formula  theory  remark  work of separation [J/m²]
calcium carbonate (10−14) (calcite type) with a nickel(111) overlayer  ML-r²SCAN+rVV10  this method failed a lab check  0.76